{"compound": "ScZr2TiO", "space_group": "P4/mmm", "method": "ML-r2SCAN meta-GGA", "ΔHf [eV per atom]": -1.17}